# Predictions of a model fitted to DFT for known or invented materials (not first-principles results)

With ML-r²SCAN, we obtain for the (101) CrTiP<sub>2</sub> surface in I4<sub>1</sub>/amd a work function of 4.65 eV.

With ML-r²SCAN+rVV10, we obtain for the (100) Mg<sub>3</sub>Cu<sub>3</sub>Te<sub>2</sub>O<sub>4</sub> surface in Cmce a work function of 5.23 eV.

Calculations on the (015) NiTh<sub>2</sub>Sb<sub>3</sub> surface in Immm with ML-r²SCAN+rVV10 yield a work function of 4.01 eV.

With ML-r²SCAN, we obtain for the (0001) Zr<sub>3</sub>Mg<sub>2</sub>P<sub>2</sub> surface in R-3m a work function of 3.61 eV.